Q: What does ML-r²SCAN give for cubic CoGd6Cl15 in Im-3m, #229 (temp. 300 K)?
A: The isotopically pure lattice thermal conductivity is 0.96 W/(m K).

Q: What does ML-r²SCAN+rVV10 give for MgBeSe2 in R3m (at 300 K)?
A: The isotopically pure lattice thermal conductivity is 23.0 W/(m K).

Q: What does ML-r²SCAN give for monoclinic CuPH10C6N5O6 in C2/c, #15?
A: The mean lattice thermal conductivity with one isotope of each element at 300 K by the Boltzmann equation in r2SCAN is 1.55 W/(m K).

Q: What does ML-r²SCAN give for Sc3Cd2RhSe2S6 in Imm2 (temperature: 300)?
A: The mean lattice thermal conductivity with one isotope of each element at 300 K by the Boltzmann equation in r2SCAN is 6.0 W/(m K).

Task: estimate the ML-r²SCAN+U result for monoclinic MnSn(PO4)2 in C2/m, #12 (temp. 300 K).
Answer: isotopically pure lattice thermal conductivity 5.7 W/(m K)

Task: estimate the ML-r²SCAN+D4 result for rhombohedral W5O4S6 in R3m, #160 (temperature: 300).
Answer: mean lattice thermal conductivity with one isotope of each element at 300 K by the Boltzmann equation in r2SCAN 82 W/(m K)

Q: What does ML-r²SCAN give for tetragonal CdMg4Se4S in I-4, #82 (temperature: 300)?
A: The mean lattice thermal conductivity with one isotope of each element at 300 K by the Boltzmann equation in r2SCAN is 7.6 W/(m K).

Task: estimate the ML-r²SCAN result for orthorhombic TlLuMnSe3 in Cmcm, #63 (temp. 300 K).
Answer: isotopically pure lattice thermal conductivity 0.76 W/(m K)

Task: estimate the ML-r²SCAN+U result for tetragonal FeSb2O4 in I4_1/amd, #141 (temp. 300 K).
Answer: isotopically pure lattice thermal conductivity 2.45 W/(m K)

Q: What does ML-r²SCAN+rVV10 give for monoclinic Ba18Se10S5O3 in C2/m, #12 (temp. 300 K)?
A: The isotopically pure lattice thermal conductivity is 1.92 W/(m K).

Task: estimate the ML-r²SCAN result for hexagonal CuScHf2N4 in P6_3/mmc, #194.
Answer: mean lattice thermal conductivity with one isotope of each element at 300 K by the Boltzmann equation in r2SCAN 11.3 W/(m K)

Task: estimate the ML-r²SCAN+U result for C4H12Co2N2O8P2 in P-1 (at 300 K).
Answer: isotopically pure lattice thermal conductivity 2.26 W/(m K)